La6As2P3Sn [Cmmm] was studied in ML-r2SCAN+rVV10, where its reflectance (633 nm) equals 31.6 %.

Within ML-r2SCAN meta-GGA, Ni3AlSn2 [Pm, no. 6] is found to have a reflectance (633 nm) of 55.3 %.

Within ML-r2SCAN meta-GGA, Mo2PPd12Ru3 [Fmmm, no. 69] is found to have a reflectance (633 nm) of 69.8 %.

Mg2Cu3Si [Cmmm, no. 65] was studied in ML-r2SCAN meta-GGA, where its reflectance (633 nm) equals 65.2 %.

DyCuPb [P4/m, no. 83] was studied in ML-r2SCAN meta-GGA, where its reflectance (633 nm) equals 53.4 %.

Within ML-r2SCAN meta-GGA, CaYPd2Ge2 [P-3m1, no. 164] is found to have a reflectance (633 nm) of 61.1 %.

Within ML-r2SCAN meta-GGA, MgMoIr2 [Fm-3m, no. 225] is found to have a reflectance (633 nm) of 56.8 %.

In5Zr8N11 [P4/mmm, no. 123] was studied in ML-r2SCAN meta-GGA, where its reflectance (633 nm) equals 44.5 %.

Within ML-r2SCAN meta-GGA, Ta2LaRh3 [P4/mmm, no. 123] is found to have a reflectance (633 nm) of 53.6 %.

Within ML-r2SCAN meta-GGA, Ba9Ti2Zn16Fe12Cu2 [P2/m, no. 10] is found to have a reflectance (633 nm) of 52.4 %.

ZrGeAs4 [P2_1/c, no. 14] was studied in ML-r2SCAN meta-GGA, where its reflectance (633 nm) equals 51.7 %.

FeRh6Ge2 [P4/mmm, no. 123] was studied in ML-r2SCAN meta-GGA, where its reflectance (633 nm) equals 65.6 %.

Within ML-r2SCAN meta-GGA, CaNi2Te [R-3m] is found to have a reflectance (633 nm) of 43.2 %.

Ca2NiAs [Amm2] was studied in ML-r2SCAN meta-GGA, where its reflectance (633 nm) equals 44.3 %.

ZnGa7Cu2Si2Ge7Pt [Pm] was studied in ML-r2SCAN meta-GGA, where its reflectance (633 nm) equals 54.0 %.

Within ML-r2SCAN meta-GGA, La4Au2In3 [P2/m, no. 10] is found to have a reflectance (633 nm) of 56.7 %.